Cu<sub>4</sub>Zr amorphous alloy by ML-r²SCAN (remark: a learned potential made the glass; the modulus is about 15% above a fully relaxed glass's) → Young modulus 93 GPa
amorphous indium-germanium-antimony-selenium (23 at.% In, 21 at.% Ge, 25 at.% Sb and 31 at.% Se) by ML-r²SCAN+rVV10 (remark: a learned potential made the glass) → Young modulus 38 GPa
amorphous Fe82P15Mo3 by ML-r²SCAN (remark: a learned potential made the glass; the modulus is about 15% above a fully relaxed glass's) → Young modulus 147 GPa
a-Si-Ge-Ca-Zn-O (cation ratio Si:Ge:Ca:Zn = 72:19:6:3) by ML-r²SCAN+rVV10 (remark: a learned potential made the glass) → Young modulus 61 GPa